Estimated by a model fitted to DFT

| compound | space group | system | functional | remark | result |
|---|---|---|---|---|---|
| monoclinic Ga2O3 | - | Mn on Ga's site next to S on O's site | surrogate HSE06 | shallow levels aren't counted | energy of the 0/-1 transition below the conduction band bottom 1.32 eV |
| CdTe | F-43m | Br substituting Te and migrating via a Te vacancy carrying total charge +1, zinc-blende | estimated HSE06 | - | kinetic barrier to long-range diffusion 1.64 eV |
| monoclinic HfO2 | - | 1NN complex of substitutional Nb on the Hf site with W substituting for Hf | surrogate HSE06 | - | pair binding energy (Nb_Hf(0) + W_Hf(0) → Nb_Hf–W_Hf(0)) 0.05 eV |
| ZnS | F-43m | Be on Zn moving with a neighbouring V_Zn in the -2 charge state, zinc-blende | surrogate r2SCAN | - | migration enthalpy 1.57 eV |